{"formula": "Ba₂CaGa₂P₄", "sg": "C2/m, monoclinic", "xc": "ML-r2SCAN+rVV10", "effective mass of electrons [m_0]": 0.32}
{"formula": "Dy6Cu4NiGe3S18", "sg": "P1", "xc": "ML-DFT-r2SCAN", "effective mass of electrons [m_0]": 4.9}
{"formula": "Cs₄NaLiLu₂Sb₄", "sg": "Ibam, orthorhombic", "xc": "ML-r2SCAN+rVV10", "effective mass of electrons [m_0]": 1.04}
{"formula": "CeAsS₃", "sg": "Pnma, orthorhombic", "xc": "ML-r2SCAN+rVV10", "effective mass of electrons [m_0]": 1.68}
{"formula": "Sc₂(GeN₂)₃", "sg": "P3c1, trigonal", "xc": "ML-DFT-r2SCAN", "effective mass of electrons [m_0]": 0.44}
{"formula": "Mg₂ZnAs₂", "sg": "P3m1, trigonal", "xc": "ML-DFT-r2SCAN", "effective mass of electrons [m_0]": 0.228}
{"formula": "Tl₂Cu₂CeSe₄", "sg": "C2/m, monoclinic", "xc": "ML-r2SCAN+rVV10", "effective mass of electrons [m_0]": 22.8}
{"formula": "Cs₄Ca₃ZrPt₃O₁₃", "sg": "Cmcm, orthorhombic", "xc": "ML-DFT-r2SCAN", "effective mass of electrons [m_0]": 2.77}
{"formula": "lithium borocarbide", "sg": "P6₃/mmc, hexagonal", "xc": "ML-DFT-r2SCAN", "effective mass of electrons [m_0]": 0.37}
{"formula": "InGa7Fe4Si2SnO21", "sg": "P-1", "xc": "ML-HSE06 with spin-orbit coupling where it matters, over all directions", "effective mass of electrons [m_0]": 0.44}
{"formula": "Cs₃FrH₄", "sg": "I4/mmm, tetragonal", "xc": "ML-r2SCAN+rVV10", "effective mass of electrons [m_0]": 0.50}
{"formula": "Rb2BaSb4Cl24", "sg": "C2/c", "xc": "ML-r2SCAN+rVV10", "effective mass of electrons [m_0]": 1.61}
{"formula": "Gd₂UN₄", "sg": "Pbam, orthorhombic", "xc": "ML-DFT-r2SCAN", "effective mass of electrons [m_0]": 2.59}
{"formula": "KSrP₉", "sg": "I4₁md, tetragonal", "xc": "ML-r2SCAN+rVV10", "effective mass of electrons [m_0]": 1.11}
{"formula": "Ba10Y3Co2F35", "sg": "P21/c", "xc": "ML-DFT-r2SCAN", "effective mass of electrons [m_0]": 48}
{"formula": "Ba₁₆NdHf₈CuS₃₇", "sg": "P3̄1m, trigonal", "xc": "ML-DFT-r2SCAN", "effective mass of electrons [m_0]": 2.01}